The (301) surface of RbScTe2 [I4/mcm] was studied in ML-r2SCAN+rVV10, where its surface energy σ equals 0.38 J m-2.
The (011) surface of Sc5Nb5Ir3Rh2 [Pmm2] was studied in ML-r2SCAN, where its surface energy σ equals 2.06 J m-2.
a Br2Cd(110) slab [Fm-3m, #225] was studied in ML-r2SCAN, where its surface energy σ equals 0.15 J m-2.
Within ML-r2SCAN+rVV10, the (101) surface of In5Au4Sc10S20 [P4/mmm] is found to have a surface energy σ of 0.65 J m-2.
Within ML-r2SCAN, the (101) surface of Cu4ZnO3 [Pmmm] is found to have a surface energy σ of 0.63 J m-2.
The (10-10) surface of ZrPdSi [P-62m] was studied in ML-r2SCAN, where its surface energy σ equals 2.20 J m-2.
an As3SbSn2(011) slab [Immm, #71] was studied in ML-LDA, where its surface energy σ equals 0.56 J m-2.
Within ML-r2SCAN+rVV10, a CdCu2Se3SnTe(100) slab [Cm, #8] is found to have a surface energy σ of 0.47 J m-2.
Within ML-PBEsol, a La3Rh4Zn4(011) slab [Immm, #71] is found to have a surface energy σ of 1.22 J m-2.
Within ML-r2SCAN, a Hf7LiO16Sc(110) slab [P1, #1] is found to have a surface energy σ of 1.31 J m-2.
a BeBr3Cs(10-1) slab [C2/m, #12] was studied in ML-r2SCAN+D4, where its surface energy σ equals 0.13 J m-2.
a B2Mg15PdSe18(11-1) slab [P21/c, #14] was studied in ML-r2SCAN, where its surface energy σ equals 0.43 J m-2.
Within ML-r2SCAN, the (100) surface of CrSeO4 [Cmmm] is found to have a surface energy σ of 0.52 J m-2.
Within ML-r2SCAN+rVV10, a BiHgSb(101) slab [I4mm, #107] is found to have a surface energy σ of 0.44 J m-2.
an AcCl2F5Pd2(101) slab [P4/nmm, #129] was studied in ML-r2SCAN+rVV10, where its surface energy σ equals 0.58 J m-2.
Within ML-r2SCAN, the (010) surface of Ba2Zn3Pb6 [Cmcm] is found to have a surface energy σ of 0.43 J m-2.
a Ge3Zr2(110) slab [Fdd2, #43] was studied in ML-r2SCAN, where its surface energy σ equals 1.30 J m-2.
a Ge18Hg3N20O6(12-30) slab [P-6, #174] was studied in ML-r2SCAN, where its surface energy σ equals 1.17 J m-2.
a Mg5Si2Sr(110) slab [Immm, #71] was studied in ML-r2SCAN, where its surface energy σ equals 0.79 J m-2.
Within ML-r2SCAN, a ScSi(010) slab [Cmcm, #63] is found to have a surface energy σ of 1.22 J m-2.
an Al5Au3Ca28Sn7Sr(010) slab [C2221, #20] was studied in ML-r2SCAN, where its surface energy σ equals 0.69 J m-2.
a Ge2HgPbS3Se3Zn(010) slab [Cm, #8] was studied in ML-r2SCAN, where its surface energy σ equals 0.35 J m-2.
The (001) surface of ScNb3C3 [Cmcm] was studied in ML-PBEsol, where its surface energy σ equals 1.93 J m-2.
a Pt2Zr3(301) slab [P4/mbm, #127] was studied in ML-r2SCAN, where its surface energy σ equals 1.84 J m-2.